Surrogate-model predictions

At the ML-estimated HSE06 level, hafnium-site yttrium complexed with interstitial beryllium (Y_Hf–Be_i) in ferroelectric orthorhombic hafnium dioxide (remark: shallow levels aren't counted) shows a (3−/1−) CTL above the VBM of 5.58 eV.